Values estimated by a neural network for materials that may not exist (not simulated directly):

glassy B16C14Fe64Mo6
functional: ML-r²SCAN
remark: a learned potential made the glass
energy of formation ΔE_f: 0.15 eV atom⁻¹

glassy B9Fe84Si7
functional: ML-r²SCAN
remark: a learned potential made the glass
energy of formation ΔE_f: 0.04 eV atom⁻¹

B0.45Sr0.35Si0.2O1.425 glass
functional: ML-r2SCAN+rVV10
remark: a learned potential made the glass
energy of formation ΔE_f: -2.96 eV atom⁻¹

amorphous In35Si36Zn29 oxide
functional: ML-r2SCAN+rVV10
remark: a learned potential made the glass
energy of formation ΔE_f: -2.22 eV atom⁻¹